Output of a DFT surrogate for real and hypothetical materials:

Within ML-HSE06+SOC, Zn0.6875Mg0.3125S/ZnS0.375Se0.625 on In0.0625Al0.9375As(110) (remark: this method failed a lab check) is found to have a hole barrier from the first layer into the second of -0.7 eV.

Within ML-r²SCAN, tetragonal InFeCu₂S₄ (#121) is found to have an electronic permittivity of 11.

Substitutional N on the S site (NS) in orthorhombic ZnSr₂S₃ (#62) was studied in ML-HSE (remark: further charges may be stable), where its transition level above valence band (0/-1) equals 1.2 eV.

Within ML-r2SCAN+rVV10 with HSE06 band edges, SnO₂ (100) (P4₂/mnm) covered by NiSb (101̄0) (P6₃/mmc) (remark: this method failed a lab check) is found to have an electron barrier of -0.3 eV.